{"formula": "LaMgPt4Sn2", "sg": "R-3m", "xc": "ML-r²SCAN", "bulk elastic modulus [GPa]": 113}
{"formula": "AlGaAs2–a-Nb0.7Si0.3O1.43N0.61 interface", "xc": "ML-r²SCAN with hybrid band edges", "remark": "a learned potential made the glass; this method failed a lab check", "CBO (insulator − the semiconductor) [eV]": -0.21}
{"formula": "Au in Ru at 550 K", "xc": "ML-r²SCAN", "intergranular segregation free energy [eV]": -0.71}
{"formula": "orthorhombic ErSi", "sg": "Cmcm", "xc": "ML-r²SCAN", "intrinsic resistivity at 300 K [uOhm cm]": 21.5}
{"formula": "tetragonal Th2SnO5", "sg": "P4/nmm", "xc": "ML-r²SCAN", "remark": "without LO-TO splitting", "highest Γ-point phonon frequency [cm^-1]": 644}
{"formula": "cubic Mn", "sg": "Fm-3m", "case": "Fe in dilute solid solution", "xc": "ML-r²SCAN", "ΔH_sol (elemental solute reference) [eV]": -0.04}
{"formula": "glassy 58Al2O3–42Sc2O3 (mol%)", "xc": "ML-r²SCAN with HSE06's shift", "remark": "a learned potential made the glass; this method failed a lab check", "predicted E_g (Tauc) [eV]": 5.78}
{"formula": "tetragonal Hf3PaNi4C6N2", "sg": "P4/nmm", "xc": "ML-r²SCAN", "bulk elastic modulus [GPa]": 250}
{"formula": "berlinite-structured AlPO4(10−12)–Mo(110) interface", "xc": "ML-r²SCAN+rVV10 with HSE06 band edges", "Schottky barrier Φ_n [eV]": 2.77}
{"formula": "tetragonal AlPSe4", "sg": "I-4", "xc": "ML-r²SCAN", "shear modulus G [GPa]": 14.5}
{"formula": "monoclinic Sc3Ga5S12", "sg": "C2/m", "case": "(100) slab, from the bulk band edges", "xc": "ML-r²SCAN", "valence band maximum below the vacuum level [eV]": 6.29}
{"formula": "cubic Ir", "sg": "Fm-3m", "case": "Pd in dilute solid solution", "xc": "ML-r²SCAN", "ΔH_sol (elemental solute reference) [eV]": 0.63}